# Output of a DFT surrogate for real and hypothetical materials (not simulated directly)

[ML-HSE06, on the structure from r²SCAN+U, of the electrons alone, at long wavelengths] NpU2NbO10 (R-3): birefringence = 0.072
[ML-HSE06 hybrid DFT] Sr2AcGaS5 (Cmc21): birefringence = 0.072
[ML-HSE06 hybrid DFT] Ba2GdCu2NbO8 (P2/m): birefringence = 0.166
[ML-r2SCAN meta-GGA] Sm5V2As3O20 (R3m): birefringence = 0.032